Within ML-r²SCAN with HSE06's shift, amorphous N oxynitride with 15% N (remark: a learned potential made the glass; this method failed a lab check) is found to have a predicted optical band gap Eg from the Tauc plot of 4.27 eV.
a-K2O–Na2O (81 mol% K2O, 19 mol% Na2O) was studied in ML-r²SCAN with HSE06's shift (remark: a learned potential made the glass; this method failed a lab check), where its predicted optical band gap Eg from the Tauc plot equals 2.64 eV.
Within ML-r²SCAN with HSE06's shift, amorphous Si0.83Na0.1Te0.07OxNy (N/(N+O) = 0.55) (remark: a learned potential made the glass; this method failed a lab check) is found to have a predicted optical band gap Eg from the Tauc plot of 4.27 eV.
Within ML-r²SCAN with HSE06's shift, amorphous Sb0.5Se0.1S0.4 (remark: a learned potential made the glass; this method failed a lab check) is found to have a predicted optical band gap Eg from the Tauc plot of 1.04 eV.
Within ML-r²SCAN with HSE06's shift, amorphous Mo44W29Zr19La8 oxide (remark: a learned potential made the glass; this method failed a lab check) is found to have a predicted optical band gap Eg from the Tauc plot of 4.08 eV.
amorphous Ga7Te68S25 was studied in ML-r²SCAN with HSE06's shift (remark: a learned potential made the glass; this method failed a lab check), where its predicted optical band gap Eg from the Tauc plot equals 0.58 eV.
amorphous Al17Ge43Te40 was studied in ML-r²SCAN with HSE06's shift (remark: a learned potential made the glass; this method failed a lab check), where its predicted optical band gap Eg from the Tauc plot equals 0.69 eV.
amorphous NbOxNy (N/(N+O) = 0.5) was studied in ML-r²SCAN with HSE06's shift (remark: a learned potential made the glass; this method failed a lab check), where its predicted optical band gap Eg from the Tauc plot equals 3.05 eV.
amorphous Pb14S67Se19 was studied in ML-r²SCAN with HSE06's shift (remark: a learned potential made the glass; this method failed a lab check), where its predicted optical band gap Eg from the Tauc plot equals 1.54 eV.
Within ML-r²SCAN with HSE06's shift, amorphous La0.7Al0.21Ge0.09O1.545 (remark: a learned potential made the glass; this method failed a lab check) is found to have a predicted optical band gap Eg from the Tauc plot of 5.24 eV.
amorphous La0.5Bi0.19Nb0.17Si0.14O1.74 was studied in ML-r²SCAN with HSE06's shift (remark: a learned potential made the glass; this method failed a lab check), where its predicted optical band gap Eg from the Tauc plot equals 4.06 eV.
amorphous Si85Se8Al7 oxide was studied in ML-r²SCAN with HSE06's shift (remark: a learned potential made the glass; this method failed a lab check), where its predicted optical band gap Eg from the Tauc plot equals 6.21 eV.
Within ML-r²SCAN with HSE06's shift, amorphous Zr0.37Hf0.35Sc0.28OxNy (N/(N+O) = 0.26) (remark: a learned potential made the glass; this method failed a lab check) is found to have a predicted optical band gap Eg from the Tauc plot of 3.58 eV.
amorphous Zn0.54Si0.34W0.12O1.58 was studied in ML-r²SCAN with HSE06's shift (remark: a learned potential made the glass; this method failed a lab check), where its predicted optical band gap Eg from the Tauc plot equals 4.31 eV.
Within ML-r²SCAN with HSE06's shift, amorphous Hf48Mg32Zr20 oxide (remark: a learned potential made the glass; this method failed a lab check) is found to have a predicted optical band gap Eg from the Tauc plot of 5.44 eV.
amorphous Zr68Ti32 oxide was studied in ML-r²SCAN with HSE06's shift (remark: a learned potential made the glass; this method failed a lab check), where its predicted optical band gap Eg from the Tauc plot equals 4.34 eV.